Neural-network predictions for possibly hypothetical materials (not simulated directly):

Calculations on triclinic Rb₄Sc₄Al₂Te₂S₁₅ in P1 with ML-GW (G0W0@r2SCAN) yield an estimated band gap of 3.26 eV.
Calculations on orthorhombic CsSrVO₄ (010) in Pnma with ML-r2SCAN+rVV10 yield a surface energy of 0.61 J/m2.
Calculations on the Os(0001)/IrO₂(100) (rutile type) interface with ML-r2SCAN+rVV10 (remark: this method failed a lab check) yield a work of separation of 3.37 J/m².
Calculations on Mn2FeRh in F-43m with ML-r2SCAN (remark: without LO-TO splitting) yield a highest zone-center phonon frequency of 251 cm-1.
With ML-r2SCAN+rVV10, we obtain for the K(110)/TiAl-ended Ti₃AlN(111) (antiperovskite type) interface (remark: this method failed a lab check) a work of separation of 1.09 J/m².
With ML-r2SCAN+rVV10, we obtain for cubic InZr₄Se₈ in F4̄3m a bulk modulus of 51.8 GPa.
With ML-r2SCAN, we obtain for orthorhombic Mn₂IrO₃ in Immm a phonon-limited resistivity at 300 K of 31.2 μΩ cm.
With ML-r2SCAN with HSE06 band edges, we obtain for VPt2 on ZnO(10-10) (remark: this method failed a lab check) an electron barrier of -0.11 eV.
With ML-HSE06, we obtain for orthorhombic PbTbCuSe₃ in Pnma (remark: 4f levels left out) an estimated band gap of 1.99 eV.
With ML-BEEF-vdW, on RPBE's structures, we obtain for cubic RuRhZnSn (111) in F4̄3m an adsorption energy of H by BEEF-vdW of -0.42 eV.
With ML-r2SCAN, we obtain for orthorhombic Ga₄SnO₇ in Pmn2₁ (remark: without LO-TO splitting) a highest zone-center phonon frequency of 824 cm-1.
With ML-r2SCAN+rVV10, we obtain for LaCuOSe(102) deposited on AlInP₂(100) [zincblende (110)] (remark: this method failed a lab check) a work of separation of 0.97 J/m².
With ML-r2SCAN, we obtain for tetragonal LaZr₂Ni₄Pd₈Au₈ in I4/mmm a formation energy of -0.43 eV/atom.
Calculations on BaZrGaSnAu in C2/m with ML-r2SCAN yield a formation energy of -0.65 eV/atom.
With ML-r2SCAN+rVV10, we obtain for the Pt₃Sn(111)/Al₂SiO₅(101) (andalusite type) interface (remark: this method failed a lab check) a work of separation of 0.76 J/m².
Calculations on hexagonal Ti₄CuSnN₂ in P6̄m2 with ML-r2SCAN yield a mean linear thermal expansion at 300 K of 9.1 ppm/K.
With ML-r2SCAN, we obtain for Ta4VSe8 in P63/mmc a bulk modulus of 76 GPa.
With ML-r2SCAN+rVV10 with HSE06 band edges, we obtain for the TiN(001)/GaPO₄(011̄2) (berlinite type) interface an electron barrier of 1.82 eV.
With ML-r2SCAN+rVV10, we obtain for Fm-3m CaO(100) on Pmmn Cu3Sn(001) (remark: this method failed a lab check) a work of separation of 0.79 J/m².
With ML-r2SCAN, we obtain for tetragonal Ti₅NbBi₂ (110) in P4̄m2 an adsorption energy of NH3 by r2SCAN of -1.31 eV.
With ML-r2SCAN with hybrid band edges, we obtain for amorphous La₀.₆Hf₀.₄O₁.₇ deposited on Ge (remark: a learned potential made the glass; this method failed a lab check) an electron barrier of 2.85 eV.
With ML-r2SCAN+rVV10, we obtain for hexagonal Ba₅Si₃ (112̄1) in P6₃/mcm a work function of 2.38 eV.
With ML-RPBE, we obtain for the (100) surface of MgRh2Pt8 in C2/m a work function of 4.99 eV.
With ML-r2SCAN, we obtain for Mg2CdP2 in P3m1 (remark: without LO-TO splitting) a highest zone-center phonon frequency of 341 cm-1.